Machine-learning estimates, not calculations

When an Y2BiO2(101)/MoGe2(001) stack is calculated with estimated r2SCAN+rVV10, the interfacial work of separation is 1.55 J m⁻². We ran estimated r2SCAN+rVV10 on Im-3m Ir3Ge7(100) on P63/mmc AuSn(10-10) and found that its interfacial work of separation is 1.51 J m⁻². When a Bi(0001)/KLaS2(10-11) stack is calculated with estimated r2SCAN+rVV10 (remark: this method failed a lab check: work of separation), the interfacial work of separation is 0.3 J m⁻². We ran estimated r2SCAN+rVV10 on a LaCd(110)/HfH2(101) stack and found that its interfacial work of separation is 1.7 J m⁻². When a Pd(111)/GaBO3(10-11) stack is calculated with estimated r2SCAN+rVV10 (remark: this method failed a lab check: work of separation), the interfacial work of separation is 0.96 J m⁻². We ran estimated r2SCAN+rVV10 on Fm-3m Fe3Al(100) on F-43m GaAs(100) (remark: this method failed a lab check: work of separation) and found that its interfacial work of separation is 2.95 J m⁻². We ran estimated r2SCAN+rVV10 on a LuRh2(100)/4H SiC(10-10) stack (remark: this method failed a lab check: work of separation) and found that its interfacial work of separation is 3.41 J m⁻². When a BaHCl(001)/CrSi2(10-10) stack is calculated with estimated r2SCAN+rVV10, the interfacial work of separation is 0.73 J m⁻². When a TaO2(100)/Ni3C(01-12) stack is calculated with estimated r2SCAN+rVV10, the interfacial work of separation is 1.74 J m⁻². We ran estimated r2SCAN+rVV10 on HfO2(001) (baddeleyite structure) covered by Sr(111) (remark: this method failed a lab check: a work of adhesion's change between two substrates) and found that its interfacial work of separation is 1.5 J m⁻². When Pm-3m Ti3AlC(100) on Pm-3m ThRh3(111) is calculated with estimated r2SCAN+rVV10, the interfacial work of separation is 3.8 J m⁻². When Pnma SrCaSi(100) on Fm-3m SrS(100) is calculated with estimated r2SCAN+rVV10, the interfacial work of separation is 0.68 J m⁻². We ran estimated r2SCAN+rVV10 on In2O3(0001) (corundum structure) covered by La(001) (remark: this method failed a lab check: a work of adhesion's change between two substrates) and found that its interfacial work of separation is 3.23 J m⁻². We ran estimated r2SCAN+rVV10 on a NbC(100)/CoGa(110) stack and found that its interfacial work of separation is 2.22 J m⁻². When a tetragonal MoO2(100)/ZrN(100) stack is calculated with estimated r2SCAN+rVV10, the interfacial work of separation is 2.29 J m⁻². We ran estimated r2SCAN+rVV10 on P63/mmc LaSeF(10-10) on Fm-3m NaCl(100) and found that its interfacial work of separation is 0.21 J m⁻². When I-42d ZnSnP2(110) on R-3m NaErS2(0001) is calculated with estimated r2SCAN+rVV10, the interfacial work of separation is 0.28 J m⁻². When a Li2Te(111)/TiO2(112) (I4_1/amd) stack is calculated with estimated r2SCAN+rVV10, the interfacial work of separation is 0.53 J m⁻². When a PbSe(100)/Cu2CdGeTe4(001) stack is calculated with estimated r2SCAN+rVV10, the interfacial work of separation is 0.51 J m⁻². When C(110) (diamond structure) covered by Cd(0001) is calculated with estimated r2SCAN+rVV10 (remark: this method failed its lab check), the interfacial work of separation is 1.56 J m⁻². We ran estimated r2SCAN+rVV10 on NbSi2(0001) (C40 type) covered by La(001) (remark: this method has passed no lab check, and failed one on pairs that react) and found that its interfacial work of separation is 2.65 J m⁻². We ran estimated r2SCAN+rVV10 on RuAl(110) on GeO2(0001) (quartz structure) (remark: this method failed a lab check: a work of adhesion's change between two substrates) and found that its interfacial work of separation is 0.56 J m⁻². We ran estimated r2SCAN+rVV10 on Y-terminated YB2(0001) (aluminium diboride type) covered by Pb(111) (remark: this method has passed no lab check, and failed one on pairs that react) and found that its interfacial work of separation is 1.77 J m⁻². We ran estimated r2SCAN+rVV10 on a Cs(110)/Ir4Si5(001) stack and found that its interfacial work of separation is 1.13 J m⁻². When Pm-3m NbRh3(100) on Pm-3m VIr3(111) is calculated with estimated r2SCAN+rVV10, the interfacial work of separation is 5.43 J m⁻². We ran estimated r2SCAN+rVV10 on a PdAs2(110)/Al(100) stack and found that its interfacial work of separation is 1.88 J m⁻². When P4/mmm CoPt(001) on P63/mmc V2GaC(10-10) is calculated with estimated r2SCAN+rVV10, the interfacial work of separation is 3.04 J m⁻². When Fddd TiGe2(111) on Pnnm NiSb2(110) is calculated with estimated r2SCAN+rVV10, the interfacial work of separation is 1.97 J m⁻². We ran estimated r2SCAN+rVV10 on a WC(10-10)/NiSb(10-11) stack and found that its interfacial work of separation is 3.31 J m⁻². When Pm-3m NiAl(110) on I23 Bi12SiO20(110) is calculated with estimated r2SCAN+rVV10 (remark: this method failed a lab check: work of separation), the interfacial work of separation is 1.39 J m⁻². When a Pt2B(0001)/Ba5Ta4O15(0001) stack is calculated with estimated r2SCAN+rVV10 (remark: this method failed a lab check: work of separation), the interfacial work of separation is 0.69 J m⁻². When a TaS2(0001)/Co2Si(001) stack is calculated with estimated r2SCAN+rVV10, the interfacial work of separation is 1.53 J m⁻².